Estimates for ideal, clean interfaces

According to estimated r2SCAN+rVV10, the interface between CoAl(110) and RhSi(001) (remark: this method has passed no lab check, and failed one on pairs that react) has a work of separation of 3.45 J/m².